Surrogate-model predictions

Task: estimate the ML-predicted r²SCAN+rVV10 result for ZrW2 (100) (Fd-3m)/Ta2B (001) (I4/mcm).
Answer: work of separation 5.11 J/m²

Task: estimate the ML-predicted r²SCAN+rVV10 result for I4/mcm TiSb2(101) on Fm-3m Ag(111).
Answer: work of separation 1.59 J/m²

Q: What does ML-predicted r²SCAN+rVV10 give for Ir3Ge7 (110) (Im-3m)/B6P (10-11) (R-3m) (remark: this method failed a lab check: work of separation)?
A: The work of separation is 2.45 J/m².

Task: estimate the ML-predicted r²SCAN+rVV10 result for Mo3Ga (110) (Pm-3n)/Os (10-11) (P63/mmc).
Answer: work of separation 5.67 J/m²

Q: What does ML-predicted r²SCAN+rVV10 give for Tm (0001) (P63/mmc)/NbB (111) (Cmcm)?
A: The work of separation is 3.55 J/m².

Task: estimate the ML-predicted r²SCAN+rVV10 result for Fm-3m GeTe(111) on Pnma AlO2H(100).
Answer: work of separation 0.31 J/m²

Q: What does ML-predicted r²SCAN+rVV10 give for Pd16S7 (110) (I-43m)/Ni2Si (001) (Pnma)?
A: The work of separation is 3.47 J/m².

Task: estimate the ML-predicted r²SCAN+rVV10 result for Au (100) (Fm-3m)/Pt (110) (Fm-3m).
Answer: work of separation 3.09 J/m²

Task: estimate the ML-predicted r²SCAN+rVV10 result for CuAu (101)/Ta-terminated TaN (0001) (tungsten carbide structure) (remark: this method has passed no lab check, and failed one on pairs that react).
Answer: work of separation 4.3 J/m²

Q: What does ML-predicted r²SCAN+rVV10 give for CaCd2Sb2 (0001) (P-3m1)/Na3Sb (0001) (P63/mmc)?
A: The work of separation is 0.76 J/m².

Q: What does ML-predicted r²SCAN+rVV10 give for C2/m Hf2Te(001) on I4/mmm ZrH2(101)?
A: The work of separation is 1.34 J/m².

Task: estimate the ML-predicted r²SCAN+rVV10 result for Ba2Nb5O9 (001) (P4/mmm)/SiO2 (100) (P41212) (remark: this method failed a lab check: work of separation).
Answer: work of separation 2.16 J/m²

Task: estimate the ML-predicted r²SCAN+rVV10 result for SiO2 (100) (P41212)/Ge (111) (Fd-3m).
Answer: work of separation 2.28 J/m²

Q: What does ML-predicted r²SCAN+rVV10 give for CuAu3 (111) (Pm-3m)/Li (100) (Im-3m)?
A: The work of separation is 2.47 J/m².

Task: estimate the ML-predicted r²SCAN+rVV10 result for RbLuSe2 (0001) (R-3m)/SrZn2P2 (0001) (P-3m1).
Answer: work of separation 0.33 J/m²

Q: What does ML-predicted r²SCAN+rVV10 give for P63/mmc NbSe2(0001) on P4/nmm PbClF(001) (remark: this method failed a lab check: work of separation)?
A: The work of separation is 0.24 J/m².